Estimated by a model fitted to DFT

1. YIr2(110) on a LaMg3(110) substrate: estimated r2SCAN+rVV10 interface separation energy 3.47 J/m^2
2. TiGa3(112) on a Ni3Sn4(100) substrate: estimated r2SCAN+rVV10 interface separation energy 2.73 J/m^2
3. Ba2ZrO4(001) on a cobalt chromite (100) substrate: estimated r2SCAN+rVV10 interface separation energy 1.71 J/m^2
4. molybdenum monoboride (001) on a strontium(0001) substrate: estimated r2SCAN+rVV10 interface separation energy 2.29 J/m^2
5. aluminum fluoride (01-12) on an ErAuSn(110) substrate: estimated r2SCAN+rVV10 interface separation energy 0.96 J/m^2
6. indium(110) on a NbIr3(110) substrate: estimated r2SCAN+rVV10 interface separation energy 3.79 J/m^2
7. tantalum digermanide (10-10) on a bcc tungsten(110) substrate: estimated r2SCAN+rVV10 interface separation energy 4.09 J/m^2
8. nickel monosilicide (111) on a ruthenium aluminide (100) substrate: estimated r2SCAN+rVV10 interface separation energy 6.11 J/m^2
9. δ-NbN(100) on a titanium monoboride (210) substrate: estimated r2SCAN+rVV10 interface separation energy 4.13 J/m^2
10. sodium bromide (100) on a barium molybdate (001) substrate: estimated r2SCAN+rVV10 interface separation energy 0.33 J/m^2
11. R-3m Y2C(10-14) on Fm-3m ThN(100): estimated r2SCAN+rVV10 interface separation energy 2.54 J/m^2
12. Gd3BiO3(100) on a calcium hydride chloride (001) substrate: estimated r2SCAN+rVV10 interface separation energy 0.47 J/m^2